Surrogate-model predictions

{"formula": "orthorhombic NiSi(001)/trigonal TiTe2(0001)", "xc": "estimated r2SCAN+rVV10", "interface separation energy [J m-2]": 0.89}
{"formula": "C11b TaNi2(001)/tetragonal Y2BiO2(101)", "xc": "estimated r2SCAN+rVV10", "interface separation energy [J m-2]": 1.98}
{"formula": "tetragonal NbAs(001)/orthorhombic NiSi(111)", "xc": "estimated r2SCAN+rVV10", "interface separation energy [J m-2]": 4.39}
{"formula": "antiferroelectric PbZrO3(001)/cubic Si(100)", "xc": "estimated r2SCAN+rVV10", "interface separation energy [J m-2]": 1.26}
{"formula": "Fm-3m CoSi2(111) on P63/mmc Sr(0001)", "xc": "estimated r2SCAN+rVV10", "interface separation energy [J m-2]": 2.07}
{"formula": "L12-ordered CuAu3(100)/orthorhombic IrGe(011)", "xc": "estimated r2SCAN+rVV10", "interface separation energy [J m-2]": 2.57}
{"formula": "interface between Ir(111) and Ta-terminated Ta2N(10−11) (ε-Fe2N type)", "xc": "estimated r2SCAN+rVV10", "remark": "this method has passed no lab check, and failed one on pairs that react", "work of interfacial separation per unit area [J m-2]": 5.74}
{"formula": "α-Li2O(111)/rhombohedral MgPSe3(0001)", "xc": "estimated r2SCAN+rVV10", "interface separation energy [J m-2]": 0.33}
{"formula": "Pm-3m Ti3AlN(100) on Pnnm CaCl2(100)", "xc": "estimated r2SCAN+rVV10", "remark": "this method failed a lab check: work of separation", "interface separation energy [J m-2]": 0.62}
{"formula": "tetragonal MoO2(001)/WC-type ZrTe(10-10)", "xc": "estimated r2SCAN+rVV10", "interface separation energy [J m-2]": 0.77}
{"formula": "cubic YZn(100)/tetragonal PbClF(001)", "xc": "estimated r2SCAN+rVV10", "remark": "this method failed a lab check: work of separation", "interface separation energy [J m-2]": 1.5}
{"formula": "hexagonal Tm(0001)/trigonal Hf2N2S(01-11)", "xc": "estimated r2SCAN+rVV10", "remark": "this method failed a lab check: work of separation", "interface separation energy [J m-2]": 2.6}
{"formula": "cubic CoSi(110)/cubic HfN(100)", "xc": "estimated r2SCAN+rVV10", "interface separation energy [J m-2]": 2.35}
{"formula": "interface between CuZn(110) and ThO2(110) (fluorite type)", "xc": "estimated r2SCAN+rVV10", "remark": "this method failed a lab check: a work of adhesion's change between two substrates", "work of interfacial separation per unit area [J m-2]": 1.02}
{"formula": "Cu3Au-type NbIr3(100)/tetragonal PdHg(101)", "xc": "estimated r2SCAN+rVV10", "interface separation energy [J m-2]": 3.46}
{"formula": "hexagonal ZrB2(0001)/cubic Ti2C(111)", "xc": "estimated r2SCAN+rVV10", "interface separation energy [J m-2]": 9.09}
{"formula": "rock-salt ThGe(100)/TaN(10-11) (P-6m2)", "xc": "estimated r2SCAN+rVV10", "interface separation energy [J m-2]": 2.87}
{"formula": "orthorhombic VB(010)/hexagonal CdSe(0001)B", "xc": "estimated r2SCAN+rVV10", "remark": "this method failed a lab check: work of separation", "interface separation energy [J m-2]": 2.39}
{"formula": "I4/mcm Hf2Si(001) on Pm-3m SrMg(100)", "xc": "estimated r2SCAN+rVV10", "interface separation energy [J m-2]": 2.33}
{"formula": "TaN(10-11) (P-6m2)/trigonal SrZn2As2(0001)", "xc": "estimated r2SCAN+rVV10", "remark": "this method failed a lab check: work of separation", "interface separation energy [J m-2]": 2.36}
{"formula": "Pm-3m TmMg(110) on Fm-3m HoAs(100)", "xc": "estimated r2SCAN+rVV10", "interface separation energy [J m-2]": 1.72}
{"formula": "3C-Ag(111)/tetragonal Hf3Ge2(100)", "xc": "estimated r2SCAN+rVV10", "interface separation energy [J m-2]": 2.3}
{"formula": "hexagonal Tc(10-11)/hexagonal Tm(10-11)", "xc": "estimated r2SCAN+rVV10", "interface separation energy [J m-2]": 3.88}
{"formula": "tetragonal MoSi2(101)/tetragonal LiOH(001)", "xc": "estimated r2SCAN+rVV10", "remark": "this method failed a lab check: work of separation", "interface separation energy [J m-2]": 0.34}
{"formula": "marcasite-type NiSb2(010)/tetragonal Th2N2Te(101)", "xc": "estimated r2SCAN+rVV10", "remark": "this method failed a lab check: work of separation", "interface separation energy [J m-2]": 0.9}
{"formula": "P63mc KSnAs(10-10) on F-43m InAs(110)", "xc": "estimated r2SCAN+rVV10", "interface separation energy [J m-2]": 0.66}
{"formula": "cubic Si(100)/trigonal Cs2PtC2(10-10)", "xc": "estimated r2SCAN+rVV10", "interface separation energy [J m-2]": 0.62}
{"formula": "face-centered cubic Au(100)/B1 NaH(100)", "xc": "estimated r2SCAN+rVV10", "remark": "this method failed a lab check: work of separation", "interface separation energy [J m-2]": 1.25}
{"formula": "tetragonal CuAu(001)/cubic LaRh2(100)", "xc": "estimated r2SCAN+rVV10", "interface separation energy [J m-2]": 3.27}
{"formula": "cubic HoTl(111)/orthorhombic InS(010)", "xc": "estimated r2SCAN+rVV10", "remark": "this method failed a lab check: work of separation", "interface separation energy [J m-2]": 2.21}
{"formula": "orthorhombic CrB(021)/tetragonal ZrH2(101)", "xc": "estimated r2SCAN+rVV10", "interface separation energy [J m-2]": 4.07}
{"formula": "Im-3m Ta(110) on C2/c CaGa4O7(110)", "xc": "estimated r2SCAN+rVV10", "remark": "this method failed a lab check: work of separation", "interface separation energy [J m-2]": 2.57}